ZnCuF5 (space group C2/c, no. 15) | ML-r2SCAN shifted to the HSE06 gap | 589 nm birefringence 0.3
La2SrF8 (space group C2/m) | ML-r2SCAN shifted to the HSE06 gap | 589 nm birefringence 0.022
P10H24N2FeO6 (space group C2, no. 5) | ML-r2SCAN+rVV10 shifted to the HSE06 gap | 589 nm birefringence 0.04
AgYF4 (space group C2/c, no. 15) | ML-r2SCAN shifted to the HSE06 gap | 589 nm birefringence 0.019
BiSCl (bismuth thiochloride) (space group P63mc, no. 186) | ML-r2SCAN shifted to the HSE06 gap + spin-orbit coupling | 589 nm birefringence 0.4
BaNa6Lu8PtO21 (space group Ima2, no. 46) | ML-r2SCAN shifted to the HSE06 gap | 589 nm birefringence 0.07
CsBa2SiO4F (space group I4/mcm, no. 140) | ML-r2SCAN shifted to the HSE06 gap | 589 nm birefringence 0.014
Rb2AgCuF8 (space group P-1) | ML-r2SCAN shifted to the HSE06 gap | 589 nm birefringence 0.3